Neural-network predictions for possibly hypothetical materials (not calculations)

When a monoclinic TaMn₅O₄(100) slab (C2/m) is calculated with ML-r2SCAN, the mean of the two principal surface stresses (tension positive) is 0.4 N/m.